Task: estimate the ML-r2SCAN result for intermetallic BaSr8Ca4 in No. 87.
Answer: interband contribution to ε2 at 5 eV 1.6

Task: estimate the ML-r2SCAN result for Al4C3N in No. 221.
Answer: interband contribution to ε2 at 5 eV 5.3

Q: What does ML-r2SCAN give for intermetallic Cu2TiPd5 in No. 55?
A: The interband contribution to ε2 at 5 eV is 5.9.

Task: estimate the ML-r2SCAN result for GeNiGa4 in No. 63.
Answer: interband contribution to ε2 at 5 eV 6.6

Task: estimate the ML-r2SCAN result for intermetallic TiPdAuMg in No. 216.
Answer: interband contribution to ε2 at 5 eV 7.7

Q: What does ML-r2SCAN give for HfAgAuIn in F-43m?
A: The interband contribution to ε2 at 5 eV is 9.

Task: estimate the ML-r2SCAN result for CoNiPd6 in P4/mmm.
Answer: interband contribution to ε2 at 5 eV 5.1

Q: What does ML-r2SCAN give for intermetallic MgCuAgGa in No. 216?
A: The interband contribution to ε2 at 5 eV is 3.5.

Task: estimate the ML-r2SCAN result for Te2AsPd15 in No. 191.
Answer: interband contribution to ε2 at 5 eV 5.9

Task: estimate the ML-r2SCAN result for the ruthenium gallium arsenide Ru2GaAs in No. 123.
Answer: interband contribution to ε2 at 5 eV 7.6

Task: estimate the ML-r2SCAN result for intermetallic YLaRh2Pd2 in No. 164.
Answer: interband contribution to ε2 at 5 eV 7.9

Q: What does ML-r2SCAN give for GdAg in Pm-3m?
A: The interband contribution to ε2 at 5 eV is 5.6.

Q: What does ML-r2SCAN+rVV10 give for the scandium iron selenide ScFe3Se8 in No. 12?
A: The interband contribution to ε2 at 5 eV is 6.1.

Q: What does ML-r2SCAN give for BrPdAg4 in F-43m?
A: The interband contribution to ε2 at 5 eV is 4.1.

Task: estimate the ML-r2SCAN result for intermetallic Ga7Ni24AgRu32 in No. 119.
Answer: interband contribution to ε2 at 5 eV 6.7

Task: estimate the ML-r2SCAN result for intermetallic Zr2NiPt in No. 11.
Answer: interband contribution to ε2 at 5 eV 10